Machine-learning estimates, not calculations

Calculations on Fm-3m ThN(100) on Cmcm MgTi2O5(110) with surrogate r2SCAN+rVV10 (remark: this method failed a lab check: work of separation) yield a work of separation of 2.31 J m⁻².

With surrogate r2SCAN+rVV10, we obtain for the V(110)–LaGaO3(120) (orthorhombic perovskite type) interface (remark: this method failed a lab check: a work of adhesion's change between two substrates) a work of separation of 2.76 J m⁻².

Calculations on B2 PrMg(111) with a hexagonal YCu5(0001) overlayer with surrogate r2SCAN+rVV10 yield a work of separation of 2.5 J m⁻².

Calculations on cubic SrPd2(111) with a tetragonal FePd(101) overlayer with surrogate r2SCAN+rVV10 yield a work of separation of 2.31 J m⁻².

Calculations on rhombohedral Ni3C(10-14) with a cubic LaZn(111) overlayer with surrogate r2SCAN+rVV10 yield a work of separation of 3.48 J m⁻².

Calculations on the Cu(111)–LaGaO3(120) (orthorhombic perovskite type) interface with surrogate r2SCAN+rVV10 (remark: this method failed a lab check: a work of adhesion's change between two substrates) yield a work of separation of 1.1 J m⁻².

With surrogate r2SCAN+rVV10, we obtain for P-AuBr(001) with an orthorhombic Ag3PS4(100) overlayer a work of separation of 0.23 J m⁻².

Calculations on tetragonal TiSb2(112) with an α-Ti3AlC2(0001) overlayer with surrogate r2SCAN+rVV10 yield a work of separation of 3.38 J m⁻².

Calculations on rhombohedral Ca2PI(0001) with a hexagonal AlB2(10-11) overlayer with surrogate r2SCAN+rVV10 (remark: this method failed a lab check: work of separation) yield a work of separation of 0.25 J m⁻².

With surrogate r2SCAN+rVV10, we obtain for trigonal MgO2H2(0001) with an orthorhombic Si2N2O(100) overlayer a work of separation of 0.91 J m⁻².

Calculations on bcc W(110) with a cubic LaH2(110) overlayer with surrogate r2SCAN+rVV10 yield a work of separation of 1.89 J m⁻².

With surrogate r2SCAN+rVV10, we obtain for tetragonal FePd(001) with a cubic ZrMo2(100) overlayer a work of separation of 4.86 J m⁻².

Calculations on P-3m1 CaCd2Sb2(0001) on I-42d CuBSe2(101) with surrogate r2SCAN+rVV10 yield a work of separation of 0.74 J m⁻².

Calculations on monoclinic ZnWO4(110) with an orthorhombic Ba2ZnBi2(010) overlayer with surrogate r2SCAN+rVV10 yield a work of separation of 1.09 J m⁻².

Calculations on La(111) on PbWO4(001) (scheelite structure) with surrogate r2SCAN+rVV10 (remark: this method failed a lab check: a work of adhesion's change between two substrates) yield a work of separation of 1.41 J m⁻².

With surrogate r2SCAN+rVV10, we obtain for bcc Mo(110) with a hexagonal YCu5(11-21) overlayer a work of separation of 3.58 J m⁻².

With surrogate r2SCAN+rVV10, we obtain for orthorhombic AuSn4(001) with a trigonal Co2AlSi2(0001) overlayer a work of separation of 1.69 J m⁻².

With surrogate r2SCAN+rVV10, we obtain for tetragonal Fe2B(001) with a δ-Ni2Si(100) overlayer a work of separation of 4.41 J m⁻².

With surrogate r2SCAN+rVV10, we obtain for Pm-3m RbGeI3(100) on C2/m Ga2O3(100) a work of separation of 0.26 J m⁻².

With surrogate r2SCAN+rVV10, we obtain for Pm-3m YPt3(100) on Fm-3m Li2Se(110) (remark: this method failed a lab check: work of separation) a work of separation of 1.45 J m⁻².

Calculations on cubic MnSe(100) with a fcc Cu(111) overlayer with surrogate r2SCAN+rVV10 (remark: this method failed a lab check: work of separation) yield a work of separation of 1.28 J m⁻².

Calculations on tetragonal ScVO4(100) with a rhombohedral RbDyO2(0001) overlayer with surrogate r2SCAN+rVV10 yield a work of separation of 0.44 J m⁻².

Calculations on Y(0001) on WSi2(101) (molybdenum disilicide structure) with surrogate r2SCAN+rVV10 (remark: this method has passed no lab check, and failed one on pairs that react) yield a work of separation of 3.42 J m⁻².

Calculations on R-3c Ti2O3(11-20) on I4/mmm SrGa4(101) with surrogate r2SCAN+rVV10 yield a work of separation of 1.05 J m⁻².